Estimates, from a fitted model

For each compound: ML-estimated hardness [GPa]; ML-estimated volume per atom [Å³]; ML-estimated polycrystalline bulk modulus [GPa]
Fe$_{3}$P$_{7}$ = 11 13.14 154
InGe$_{2}$Mo$_{5}$ = 8 15.69 210
NiWC$_{2}$ [P$\bar{6}$m2, No. 187] = 16 9.63 296
Ti$_{4.96}$Ge$_{0.0266}$Si$_{2.6374}$Al$_{0.376}$ = 13 15.61 136
Ta$_{2}$SbAgC$_{2}$S$_{3}$ = 4.7 17.65 79
Fe$_{0.98}$Ni$_{0.02}$P = 7.9 11.73 188
Ge$_{0.2405}$Sn$_{3.7675}$P$_{2.92}$ = 2.2 23.5 47.7
Zr$_{2}$Lu = 1.6 25.2 73
SrSmCuSe3 = 2.2 24.8 51
H$_{17}$Ge$_{14}$ = 2.2 16.57 14.8
SnTa$_{2}$Ge = 5.7 18.50 159
In$_{1.71}$Sn$_{0.29}$O$_{3}$ = 8 12.57 178
Si$_{0.6}$C$_{0.4}$ = 23 11.59 191
Sm$_{3}$Se$_{0.12}$S$_{3.88}$ = 3.7 22.4 85
La$_{0.44}$Ho$_{2.56}$NbO$_{7}$ = 9 13.38 138
Co$_{2}$LiSb = 5.2 13.05 119